Surrogate-model predictions

Q: What does ML-estimated r2SCAN+rVV10 give for tetragonal SnO (001) on top of tetragonal BiOI (001)?
A: The work of separation is 0.24 J/m².

Q: What does ML-estimated r2SCAN+rVV10 give for tetragonal Y2BiO2 (101) on top of orthorhombic Mo2C (101)?
A: The work of separation is 2.18 J/m².

Q: What does ML-estimated r2SCAN+rVV10 give for monoclinic Pt6Si5 (001) on top of trigonal Ag2F (10-10)?
A: The work of separation is 1.89 J/m².

Q: What does ML-estimated r2SCAN+rVV10 give for FeB-type ZrGe (001) on top of orthorhombic Pt3Ge2 (100)?
A: The work of separation is 3.16 J/m².

Task: estimate the ML-estimated r2SCAN+rVV10 result for Fm-3m Rh(111) on P6222 TaGe2(10-11).
Answer: work of separation 4.14 J/m²

Task: estimate the ML-estimated r2SCAN+rVV10 result for Fm-3m Cu(111) on C2/c BiVO4(110) (remark: this method failed a lab check: work of separation).
Answer: work of separation 0.86 J/m²

Task: estimate the ML-estimated r2SCAN+rVV10 result for Ru (0001) bonded to KMgF3 (110) (remark: this method failed a lab check: a work of adhesion's change between two substrates).
Answer: work of separation 0.64 J/m²

Task: estimate the ML-estimated r2SCAN+rVV10 result for trigonal TiS2 (0001) on top of rhombohedral BaGeF6 (11-20).
Answer: work of separation 0.23 J/m²

Q: What does ML-estimated r2SCAN+rVV10 give for monoclinic Ni5Ge3 (110) on top of orthorhombic NiSi (001)?
A: The work of separation is 3.42 J/m².

Q: What does ML-estimated r2SCAN+rVV10 give for rhombohedral RbNdS2 (0001) on top of zircon-type YVO4 (100)?
A: The work of separation is 0.34 J/m².

Task: estimate the ML-estimated r2SCAN+rVV10 result for orthorhombic YSi (001) on top of trigonal SrSb2O6 (10-12) (remark: this method failed a lab check: work of separation).
Answer: work of separation 2.38 J/m²

Q: What does ML-estimated r2SCAN+rVV10 give for P63/mmc Ti(0001) on I4/mcm Ta2B(101)?
A: The work of separation is 4.81 J/m².

Task: estimate the ML-estimated r2SCAN+rVV10 result for tetragonal Cs2HgO2 (001) on top of zinc-blende ZnTe (100).
Answer: work of separation 0.46 J/m²

Q: What does ML-estimated r2SCAN+rVV10 give for Pm-3m ScAl3(110) on Fm-3m ScSb(100)?
A: The work of separation is 1.56 J/m².

Task: estimate the ML-estimated r2SCAN+rVV10 result for orthorhombic CoB (110) on top of hexagonal Zn (0001).
Answer: work of separation 2.91 J/m²

Q: What does ML-estimated r2SCAN+rVV10 give for I4/mcm Hf2Si(001) on Pm-3m SrHg(100)?
A: The work of separation is 2.41 J/m².